AlAs (space group F-43m), Si on Al's site, in the growth that favours it most | ML-r2SCAN with HSE06 band edges (remark: further charges may be stable) | formation energy ΔE$_{f}$ with the Fermi level at the center of the bandgap: 0.33 eV
As$_{2}$CdSn (space group I$\bar{4}$2d, tetragonal), As$_{i}$ defect, at the chemical potential limit most favorable to the defect | ML-r2SCAN with HSE06 band edges (remark: further charges may be stable) | formation energy ΔE$_{f}$ with the Fermi level at the center of the bandgap: 2.14 eV
BaO (space group Fm$\bar{3}$m, cubic), H$_{i}$ defect | an ML model of the study of a defect (r2SCAN, against HSE06's band edges) (remark: further charges may be stable) | defect formation energy at mid-gap under the most favorable growth conditions: 0.42 eV
ordered Mg$_{0.25}$Cd$_{0.25}$Zn$_{0.5}$Te (space group I$\bar{4}$2m, tetragonal), Li$_{Zn}$ defect, at the chemical potential limit most favorable to the defect | ML-r2SCAN+rVV10 with HSE06 band edges (remark: further charges may be stable) | formation energy ΔE$_{f}$ with the Fermi level at the center of the bandgap: -0.02 eV
AgBi$_{2}$ScSe$_{5}$ (space group Cmc2$_{1}$, orthorhombic), Zr$_{Se}$ defect, at the chemical potential limit most favorable to the defect | ML-r2SCAN with HSE06 band edges (remark: further charges may be stable) | formation energy ΔE$_{f}$ with the Fermi level at the center of the bandgap: 3.67 eV
Ca2Mg2SiN4 (space group P42/nmc), interstitial N, in the growth that favours it most | ML-r2SCAN with HSE06 band edges (remark: further charges may be stable) | formation energy ΔE$_{f}$ with the Fermi level at the center of the bandgap: 2.61 eV
BiSbTe$_{3}$ (space group R3m, rhombohedral), H$_{i}$ defect | an ML model of the study of a defect (r2SCAN+rVV10, against HSE06's band edges) (remark: further charges may be stable) | defect formation energy at mid-gap under the most favorable growth conditions: 1.59 eV
As$_{2}$Hf$_{2}$IrRh (space group Pm, monoclinic), Si$_{As}$ defect, at the chemical potential limit most favorable to the defect | ML-r2SCAN with HSE06 band edges (remark: further charges may be stable) | formation energy ΔE$_{f}$ with the Fermi level at the center of the bandgap: 0.44 eV